Surrogate-model predictions

| compound | space group | system | method | result |
|---|---|---|---|---|
| alpha-aluminum(III) oxide | - | Sb-Mn pair (Sb_Al–Mn_Al) | ML-estimated HSE | binding energy (positive if they attract) (between neutral defects) 1.89 eV |
| wurtzite GaN | P63mc | Zr on Ga's site next to interstitial Ga | surrogate HSE | binding energy (positive if they attract) (Zr_Ga(+1) + Ga_i(+1) → Zr_Ga–Ga_i(+2)) -0.03 eV |
| 4H-carborundum | - | Cr-Ag pair (Cr_i–Ag_C) | estimated HSE | binding energy (positive if they attract) (Ag_C(0) + Cr_i(+2) → Ag_C–Cr_i(+2)) 1.56 eV |
| β-Ga2O3 | C2/m | Re on Ga's site next to interstitial Cr | surrogate HSE | binding energy (positive if they attract) (Re_Ga(0) + Cr_i(0) → Re_Ga–Cr_i(0)) 0.83 eV |
| o-hafnium(IV) oxide | Pca21 | K-In pair (K_Hf–In_Hf) | surrogate HSE | binding energy (positive if they attract) (Fermi level at mid-gap) -0.31 eV |
| diamond cubic Si | Fd-3m | N on Si's site next to interstitial Cr | ML-predicted HSE | binding energy (positive if they attract) (N_Si(0) + Cr_i(+1) → N_Si–Cr_i(+1)) 1.19 eV |